Sr3SnSb4Se8F4 (space group P1, triclinic) by ML-DD-r2SCANH with spin-orbit coupling -> predicted E_gap 1.1 eV
NbB (space group Pmma, orthorhombic), B–Nb antisite pair, charge: 0 by ML-DFT-r2SCAN -> E_f (close antisite pair) 10.3 eV
ZnMgCdTe3 (space group C2/m, monoclinic), (010) slab by ML-r2SCAN+rVV10 -> surface energy γ 0.4 J m-2
MnZn2O4 (space group P4122, tetragonal), (001) slab by ML-DFT-r2SCAN -> ionisation energy 5.9 eV